Machine-learning estimates, not calculations

{"compound": "double perovskite Ca3WO6 (10-1)/sulvanite-type Cu3VSe4 (110) interface", "method": "ML-predicted r2SCAN+rVV10", "interfacial work of separation [J m-2]": 1.3}
{"compound": "P6/mmm ZrB2(10-11) on I-42d SiO2(100)", "method": "ML-predicted r2SCAN+rVV10", "remark": "this method failed a lab check: work of separation", "interfacial work of separation [J m-2]": 2.4}
{"compound": "cubic Laves phase PrPt2 (100)/orthorhombic Cr3C2 (100) interface", "method": "ML-predicted r2SCAN+rVV10", "interfacial work of separation [J m-2]": 3.9}
{"compound": "tetragonal AgInSe2 (110)/trigonal TiS2 (0001) interface", "method": "ML-predicted r2SCAN+rVV10", "interfacial work of separation [J m-2]": 0.3}
{"compound": "P63/mmc Ho(0001) on I4/mmm TiGa3(101)", "method": "ML-predicted r2SCAN+rVV10", "interfacial work of separation [J m-2]": 3.2}
{"compound": "Pm-3m CsBr(110) on Cmcm Ta3N5(001)", "method": "ML-predicted r2SCAN+rVV10", "interfacial work of separation [J m-2]": 0.6}
{"compound": "hexagonal MoN (11-20)/trigonal Ti2O (0001) interface", "method": "ML-predicted r2SCAN+rVV10", "interfacial work of separation [J m-2]": 5.9}
{"compound": "cubic TmAu (110)/orthorhombic OsP2 (101) interface", "method": "ML-predicted r2SCAN+rVV10", "remark": "this method failed a lab check: work of separation", "interfacial work of separation [J m-2]": 3}
{"compound": "Imma Zn2SnO4(001) [spinel (100)] on I-42d AgInS2(101)", "method": "ML-predicted r2SCAN+rVV10", "interfacial work of separation [J m-2]": 1.1}
{"compound": "cubic Ca3SnO (110)/rhombohedral AlF3 (01-12) interface", "method": "ML-predicted r2SCAN+rVV10", "interfacial work of separation [J m-2]": 0.6}
{"compound": "cubic AlP (110)/β-Mg2Si (110) interface", "method": "ML-predicted r2SCAN+rVV10", "interfacial work of separation [J m-2]": 1.1}
{"compound": "rhombohedral LaAlO3 (10-14)/cubic CdSe (110) interface", "method": "ML-predicted r2SCAN+rVV10", "interfacial work of separation [J m-2]": 0.8}
{"compound": "cubic Ta3Al2C (100)/cubic Nb3Al2C (100) interface", "method": "ML-predicted r2SCAN+rVV10", "interfacial work of separation [J m-2]": 5}
{"compound": "CrB-type TaB (010)/face-centered cubic Ni (100) interface", "method": "ML-predicted r2SCAN+rVV10", "interfacial work of separation [J m-2]": 5.3}
{"compound": "P4/mmm TaRu(101) on P4/nmm LaSF(001)", "method": "ML-predicted r2SCAN+rVV10", "remark": "this method failed a lab check: work of separation", "interfacial work of separation [J m-2]": 1.8}
{"compound": "CrB-type TaB (001)/hexagonal LaGa2 (10-11) interface", "method": "ML-predicted r2SCAN+rVV10", "interfacial work of separation [J m-2]": 2.8}
{"compound": "Fm-3m SrS(100) on Pa-3 PtAs2(100)", "method": "ML-predicted r2SCAN+rVV10", "interfacial work of separation [J m-2]": 0.6}
{"compound": "Fm-3m InTe(110) on P21/m MoTe2(001)", "method": "ML-predicted r2SCAN+rVV10", "interfacial work of separation [J m-2]": 0.4}
{"compound": "hexagonal AlB2 (10-11)/cubic PbSe (111) interface", "method": "ML-predicted r2SCAN+rVV10", "remark": "this method failed a lab check: work of separation", "interfacial work of separation [J m-2]": 0.4}
{"compound": "Sc (0001)/WC-terminated ζ-Fe2N-type W2C (110) stack", "method": "ML-predicted r2SCAN+rVV10", "remark": "this method has passed no lab check, and failed one on pairs that react", "interfacial work of separation [J m-2]": 4.4}
{"compound": "η′-Cu6Sn5 (001)/hexagonal Re (0001) interface", "method": "ML-predicted r2SCAN+rVV10", "interfacial work of separation [J m-2]": 3.2}
{"compound": "Fm-3m Pd(111) on R-3c Fe2O3(0001)", "method": "ML-predicted r2SCAN+rVV10", "remark": "this method failed a lab check: work of separation", "interfacial work of separation [J m-2]": 2.1}
{"compound": "B2 TiTc (110)/cubic BaS (100) interface", "method": "ML-predicted r2SCAN+rVV10", "remark": "this method failed a lab check: work of separation", "interfacial work of separation [J m-2]": 1.3}
{"compound": "cubic BP (110)/orthorhombic BaSiN2 (010) interface", "method": "ML-predicted r2SCAN+rVV10", "interfacial work of separation [J m-2]": 0.7}